orthorhombic Zn4In21Ga7 (space group No. 51) by ML-r2SCAN, quasi-harmonic to first order -> r²SCAN orientation-averaged coefficient of linear thermal expansion at 300 K 20.8 ×10⁻⁶ K⁻¹
tetragonal Zn2HfO4 (space group No. 95) by ML-DFT (r2SCAN) -> orientation-averaged linear expansion coefficient α(300 K) 7.4 ×10⁻⁶ K⁻¹
Zn3Ru9Au10 (space group F-43m) by ML-DFT (r2SCAN) -> orientation-averaged linear expansion coefficient α(300 K) 13.1 ×10⁻⁶ K⁻¹
monoclinic Rb3ScTe3 (space group No. 12) by ML-DFT (r2SCAN) -> orientation-averaged linear expansion coefficient α(300 K) 23.7 ×10⁻⁶ K⁻¹
cubic TaSe (space group No. 229) by ML-DFT (r2SCAN) -> orientation-averaged linear expansion coefficient α(300 K) 9.0 ×10⁻⁶ K⁻¹
tetragonal ScNbSi2O8 (space group No. 119) by ML-r2SCAN, quasi-harmonic to first order -> r²SCAN orientation-averaged coefficient of linear thermal expansion at 300 K 3.5 ×10⁻⁶ K⁻¹
tetragonal bilayer strontium ruthenate (Sr3Ru2O7) (space group No. 139) by ML-DFT (r2SCAN) -> orientation-averaged linear expansion coefficient α(300 K) 9.3 ×10⁻⁶ K⁻¹
Li4ZnP2 (space group R3m) by ML-r2SCAN+rVV10, quasi-harmonic to first order -> r²SCAN orientation-averaged coefficient of linear thermal expansion at 300 K 25.3 ×10⁻⁶ K⁻¹
orthorhombic Mn4Nb15Co6Si5 (space group No. 47) by ML-r2SCAN, quasi-harmonic to first order -> r²SCAN orientation-averaged coefficient of linear thermal expansion at 300 K 7.5 ×10⁻⁶ K⁻¹
L12 VPd3 by ML-r2SCAN, quasi-harmonic to first order -> r²SCAN orientation-averaged coefficient of linear thermal expansion at 300 K 12.2 ×10⁻⁶ K⁻¹
monoclinic ZrV15P64 (space group No. 5) by ML-r2SCAN, quasi-harmonic to first order -> r²SCAN orientation-averaged coefficient of linear thermal expansion at 300 K 6.7 ×10⁻⁶ K⁻¹
orthorhombic Ca2Zn2TeS2O4 (space group No. 62) by ML-r2SCAN, quasi-harmonic to first order -> r²SCAN orientation-averaged coefficient of linear thermal expansion at 300 K 11.1 ×10⁻⁶ K⁻¹